crystal; space group; case; method; remark; result
amorphous Zn78Mo15Sn7 oxide; -; -; ML-r²SCAN+rVV10; a learned potential made the glass; ρ 5.88 g/cm^3
TaVCu2; Fm-3m; (331) surface plane; ML-r2SCAN; -; surface energy γ 2.25 J/m^2
TiPdZn; Ama2; V_Pd^{0}, Pd-rich growth conditions; ML-r2SCAN; -; energy of formation 2.39 eV
Mg7ZnSe8; F-43m; Mg and Zn on each other's sites, charge: 0; ML-r²SCAN+rVV10; -; formation energy of a pair of neighbouring anti-site defects -0.12 eV
K2CrP2S7; C2/m; Ba_K; ML-HSE06; further charges may be stable; trap level E_t − E_v (0/+1) 1.99 eV
a-SiC0.786 (mass density 2.174 g cm⁻³); -; -; ML-r2SCAN; a learned potential made the glass; static dielectric constant 12.9
Ti4Fe8AlSi3; R-3m; -; ML-r2SCAN; -; rigidity modulus 160 GPa
Rh(111) on a N-terminated Ta2N(11−21) (ε-Fe2N type) substrate; -; -; ML-r²SCAN+rVV10; this method failed a lab check; interfacial work of separation 3.44 J/m^2
trirutile Li2TiF6; -; -; ML-r2SCAN; -; directionally averaged lattice thermal conductivity κ_l at 300 K for a monoisotopic composition (Peierls–Boltzmann equation, r2SCAN) 2.65 W/m-K
LiAs2; Pnnm; (As_Li + Li_As) defect complex, charge: 0; ML-r2SCAN; -; formation energy of a pair of neighbouring anti-site defects 1.77 eV
Al4As2Se3; P-3m1; (0001) surface; ML-RPBE; -; DFT-RPBE adsorption energy E_ads of N 2.43 eV
RbSrMg2HBr6; P1; -; ML-r²SCAN+rVV10; -; electron effective mass 0.49 m_e